Values estimated by a neural network for materials that may not exist (not calculations):

- Sc16Al7Re2Ni7 (space group Imm2): ML-r2SCAN meta-GGA energy of formation -0.5 eV/atom
- RuMo3Zr3Hf3 (space group Pmmn, No. 59): ML-r2SCAN meta-GGA energy of formation -0.2 eV/atom
- CuIrSi (space group P4/nmm, No. 129): ML-r2SCAN meta-GGA energy of formation -0.5 eV/atom
- Ti2AuTe4 (space group Fd-3m, No. 227): ML-r2SCAN meta-GGA energy of formation -0.6 eV/atom
- Er3CSe2 (space group P-3m1, No. 164): ML-r2SCAN meta-GGA energy of formation -1.6 eV/atom
- FrSiF5 (space group Imm2, No. 44): ML-r2SCAN meta-GGA energy of formation -3.4 eV/atom
- AgCo3Ga5Zn3Ba2 (space group I4/mmm, No. 139): ML-r2SCAN meta-GGA energy of formation -0.2 eV/atom
- IrLa3C4 (space group C2/m, No. 12): ML-r2SCAN meta-GGA energy of formation -0.4 eV/atom
- BaAlGeO4F (space group P21/c): ML-r2SCAN meta-GGA energy of formation -3.0 eV/atom
- RbFeI3 (space group P1): ML-HSE06 hybrid DFT energy of formation -1.0 eV/atom
- Ga2SnMg4 (space group R-3m, No. 166): ML-r2SCAN meta-GGA energy of formation -0.1 eV/atom
- Cu2Np3N (space group P4132, No. 213): ML-r2SCAN meta-GGA energy of formation -0.4 eV/atom
- Sc3ZnGe5 (space group P-62m): ML-r2SCAN meta-GGA energy of formation -0.5 eV/atom
- RhAl3 (space group Cmcm): ML-r2SCAN meta-GGA energy of formation -0.6 eV/atom
- C4H14Cl2N2OV (space group C2/c, No. 15): ML-r²SCAN+rVV10 energy of formation -0.5 eV/atom
- Pd3Cu9Ga14Y6Sr14 (space group P1, No. 1): ML-r2SCAN meta-GGA energy of formation -0.4 eV/atom
- PdMgSe2 (space group R-3m, No. 166): ML-r2SCAN meta-GGA energy of formation -0.8 eV/atom
- RuCo5 (space group Cmmm, No. 65): ML-r2SCAN meta-GGA energy of formation 0.1 eV/atom
- Cs2Pu3FeNi2Te2O20 (space group P-1): ML-r²SCAN+U energy of formation -2.0 eV/atom
- In7Nb6 (space group P4/m, No. 83): ML-r2SCAN meta-GGA energy of formation -0.1 eV/atom
- Pb3Co3Ti3O10 (space group I-4m2, No. 119): ML-r2SCAN meta-GGA energy of formation -2.0 eV/atom
- BaSc2Sb2 (space group P-6m2): ML-r²SCAN+rVV10 energy of formation -1.0 eV/atom
- GaAgBa2S4 (space group P21/c, No. 14): ML-r²SCAN+rVV10 energy of formation -1.6 eV/atom
- HfCoGa2 (space group I4mm): ML-r2SCAN meta-GGA energy of formation -0.4 eV/atom